InI3 (indium iodide) (space group Cmcm, no. 63) (temperature: 300 K) was studied in ML-r2SCAN+rVV10, where its median speed (heat carriers) equals 1.22 km/s.